ML estimates for possibly hypothetical materials (not simulated directly).

Formula  Symmetry  Theory  Shear modulus [GPa]
AgIr2Pd2Pr  No. 44  ML-r²SCAN  68